Surrogate-model predictions

Compound; Symmetry; System; Functional; Remark; Result
α-quartz SiO2; P3221; interstitial N next to interstitial vanadium (V, which isn't a vacancy); surrogate HSE; -; E_bind (N_i^{×} + vanadium_i^{•} -> (N_i-vanadium_i)^{•}, energy cost of separating the pair) 3.24 eV
InP; -; O_P–Na_i; estimated HSE; -; E_bind (O_P^{×} + Na_i^{•} -> (O_P-Na_i)^{•}, energy cost of separating the pair) 0.22 eV
α-Al2O3; R-3c; Ag on Al's site next to interstitial H; ML-estimated HSE; -; E_bind (Ag_Al^{×} + H_i^{•} -> (Ag_Al-H_i)^{•}, energy cost of separating the pair) 0.77 eV
baddeleyite (ZrO2); -; Be_Zr–Cl_O; ML-predicted HSE; shallow levels aren't counted; (+/-) thermodynamic transition level above the valence band edge 1.32 eV
hexagonal BN; -; In_B–N_B; ML-predicted HSE; -; E_bind (In_B′ + N_B^{×} -> (In_B-N_B)′, energy cost of separating the pair) 1.58 eV
4H-SiC; P63mc; Sc on C's site next to Si on C's site; surrogate HSE; -; E_bind (Sc_C′ + Si_C^{×} -> (Sc_C-Si_C)′, energy cost of separating the pair) -0.03 eV
bixbyite In2O3; Ia-3; Al on In's site next to Se on O's site; ML-predicted HSE; -; E_bind (Fermi level at the host's own trapped hole's level, energy cost of separating the pair) 0.86 eV
Si; -; S_Si–Ni_i; ML-predicted HSE; -; E_bind (Fermi level at the conduction band minimum, energy cost of separating the pair) 0.43 eV
α-quartz GeO2; -; As_i migration, net charge +5; surrogate r²SCAN; -; migration barrier 1.47 eV
monoclinic HfO2; P21/c; interstitial Be next to interstitial Mn; estimated HSE; -; E_bind (Be_i^{••} + Mn_i^{••••} -> (Be_i-Mn_i)^{••••••}, energy cost of separating the pair) -1.31 eV
anatase TiO2; I41/amd, no. 141; Al_Ti–Sr_Ti; ML-predicted HSE; shallow levels aren't counted; (+/0) thermodynamic transition level above the valence band edge 0.87 eV
β-Ga2O3; -; diffusion of Ga-site Nb via Ga vacancies, singly negative; ML-estimated HSE; -; migration barrier 2.75 eV
GaN; -; Nb_Ga–N_i; ML-predicted HSE; -; E_bind (Nb_Ga^{×} + N_i′ -> (Nb_Ga-N_i)′, energy cost of separating the pair) 1.52 eV
AlN; -; Ba_Al–v_N; surrogate HSE; shallow levels aren't counted; (+/0) thermodynamic transition level above the valence band edge 2.03 eV
ZnO; -; As_O–O_Zn; ML-HSE; -; E_bind (Fermi level in the middle of the gap, energy cost of separating the pair) 3.21 eV
sinoite (Si2N2O); -; Se_N–v_Si; ML-HSE; shallow levels aren't counted; (2-/3-) thermodynamic transition level above the valence band edge 4.38 eV
ordered Hf0.5Zr0.5O2; Pc, no. 7; As_Zr–In_Zr, an ordered alloy; ML-HSE; shallow levels aren't counted; (+/0) thermodynamic transition level below the conduction band edge 4.97 eV
cubic Y2O3; Ia-3; Hf on Y's site next to Zn on Y's site; ML-HSE; shallow levels aren't counted; (+/0) thermodynamic transition level above the valence band edge 0.84 eV
β-Si3N4; -; v_Si–Fe_i; ML-HSE; -; E_bind (v_Si′′′′ + Fe_i^{×} -> (v_Si-Fe_i)′′′′, energy cost of separating the pair) 2.04 eV
CaF2; Fm-3m, no. 225; Nb_Ca–F_i; ML-HSE; shallow levels aren't counted; (+/0) thermodynamic transition level above the valence band edge 4.84 eV
GaAs; -; Sb_Ga–Ni_i; ML-HSE; shallow levels aren't counted; (+/0) thermodynamic transition level above the valence band edge 1.31 eV
2H-MoS2; P63/mmc, no. 194; O_S–Se_S; surrogate HSE; -; E_bind (Fermi level at the conduction band minimum, energy cost of separating the pair) 0.01 eV
Rh; -; diffusion of Rh-site H via Rh vacancies; surrogate r²SCAN; -; migration barrier 0.89 eV